Estimates for ideal, clean interfaces

Task: estimate the ML-estimated r²SCAN+rVV10 result for the Cu(111)/CaSnO₃(001) interface (remark: this method failed a lab check: a work of adhesion's change between two substrates).
Answer: W_sep 1.4 J/m2